Estimates for ideal, clean interfaces

- nickel(001)/Sr-terminated cubic perovskite-structured strontium molybdate(IV) (001): ML-estimated r2SCAN+rVV10 (remark: this method has passed no lab check, and failed one on pairs that react) interfacial cleavage energy 1.5 J/m^2
- FeNi3(111) [Pm-3m]/cobalt(0001) [P63/mmc] interface: ML-estimated r2SCAN+rVV10 work of separation (WoS) 5.2 J/m^2
- holmium(10-10) [P63/mmc]/niobium diantimonide (20-1) [C2/m] interface: ML-estimated r2SCAN+rVV10 work of separation (WoS) 2.5 J/m^2
- Pm-3m NdCd(110) on P21/c TaON(100): ML-estimated r2SCAN+rVV10 (remark: this method failed a lab check: work of separation) work of separation (WoS) 1.8 J/m^2
- cadmium oxide (100) [Fm-3m]/aluminum arsenide (110) [F-43m] interface: ML-estimated r2SCAN+rVV10 work of separation (WoS) 1.4 J/m^2
- Ir(001) on LaOCl(001) (matlockite structure): ML-estimated r2SCAN+rVV10 (remark: this method failed a lab check: a work of adhesion's change between two substrates) interfacial cleavage energy 0.8 J/m^2
- TiRu(111) [Pm-3m]/ZrIr3(111) [Pm-3m] interface: ML-estimated r2SCAN+rVV10 work of separation (WoS) 4.5 J/m^2
- iron(110)/scheelite-structured barium tungstate (101): ML-estimated r2SCAN+rVV10 (remark: this method failed a lab check: a work of adhesion's change between two substrates) interfacial cleavage energy 0.6 J/m^2
- titanium diantimonide (110) [I4/mcm]/tungsten diselenide (0001) [P63/mmc] interface: ML-estimated r2SCAN+rVV10 (remark: this method failed a lab check: work of separation) work of separation (WoS) 0.4 J/m^2
- pentavanadium trisilicide (101) [I4/mcm]/magnesium(0001) [P63/mmc] interface: ML-estimated r2SCAN+rVV10 work of separation (WoS) 2.2 J/m^2
- magnesium telluride (11-20) [P63mc]/tungsten trioxide (001) [P4/nmm] interface: ML-estimated r2SCAN+rVV10 work of separation (WoS) 0.9 J/m^2
- actinium(100) [Fm-3m]/molybdenum dioxide (010) [P21/c] interface: ML-estimated r2SCAN+rVV10 work of separation (WoS) 2.8 J/m^2